Properties predicted by machine learning for known or invented materials (not simulated directly).

Q: What does ML-HSE06 give for a (100)-oriented Be2ScInS5 surface (space group Cmc2_1, No. 36) (from the bulk band edges)?
A: The valence band maximum below the vacuum level is 6.5 eV.

Q: What does ML-r2SCAN+D3 give for amorphous Ga23Se77 (remark: a learned potential made the glass)?
A: The ΔE_f is -0.3 eV atom⁻¹.

Q: What does ML-r2SCAN give for a (10-10)-oriented Zn7NiO8 surface (space group P-62m, No. 189)?
A: The γ_surf is 1.1 J m⁻².

Task: estimate the ML-r2SCAN result for a (0001)-oriented Bi2Ge2Te5 surface (space group P-3m1, No. 164).
Answer: valence band maximum below the vacuum level 5.2 eV

Q: What does ML-HSE06 + spin-orbit coupling give for the interface of In0.875Ga0.125As with Al0.6875Ga0.3125As0.4375P0.5625 grown on InP(001) (remark: this method failed a lab check)?
A: The valence-band edge of In0.875Ga0.125As above that of Al0.6875Ga0.3125As0.4375P0.5625 is 0.4 eV.

Q: What does ML-r2SCAN+rVV10 with HSE06 band edges give for a RuAl(110) contact on Rb2PbCl6(111) (remark: this method failed a lab check)?
A: The E_c − E_F at the interface is -0.4 eV.

Task: estimate the ML-r2SCAN+rVV10 result for Be4PoS3 (space group P-43m, No. 215) (temperature: 300).
Answer: direction-averaged phonon thermal conductivity of the isotopically pure crystal at 300 K from the Boltzmann transport equation with r2SCAN 40 W/mK

Task: estimate the ML-r2SCAN result for Y3Zn2Ag4Pt3Rh2 (space group Cmcm, No. 63).
Answer: plasma frequency 3.4 eV

Q: What does ML-RPBE give for a (001)-oriented C8H10FeN4O6S2 surface (space group P-1, No. 2)?
A: The *HCOO adsorption energy ΔE from RPBE is -0.5 eV.

Task: estimate the ML-r2SCAN+rVV10 result for Rb2CdGeSe4 (space group P-1).
Answer: direction-averaged phonon thermal conductivity of the isotopically pure crystal at 300 K from the Boltzmann transport equation with r2SCAN 0.5 W/mK

Q: What does ML-r2SCAN with HSE06 band edges give for As on Mo's site in Ba3SrMo4O16 (space group P1) (remark: further charges may be stable)?
A: The ε(0/-1) − E_v is 1.9 eV.

Q: What does ML-PBE0 give for Cs2ZrO3 (cesium zirconate) (space group Cmcm, No. 63)?
A: The total (electronic + ionic) dielectric constant is 14.

Task: estimate the ML-r2SCAN with HSE06 band edges result for the Va_As defect in Mg2GeSiAs4 (space group I-4, No. 82) (in the growth that favours it most) (remark: further charges may be stable).
Answer: ΔH_f (E_F = E_VBM + E_g/2) 2.5 eV

Task: estimate the ML-r2SCAN result for CaNi4 (space group I4/mmm, No. 139).
Answer: plasma frequency 4.1 eV

Q: What does ML-r2SCAN and r2SCAN+rVV10 give for Ba4SeBr6 (space group P63mc)?
A: The total (electronic + ionic) dielectric constant is 8.

Task: estimate the ML-r2SCANh result for Fe2BeO4 (space group Fddd, No. 70) (remark: without LO-TO splitting).
Answer: highest phonon wavenumber at q = 0 (without LO–TO splitting) 836 1/cm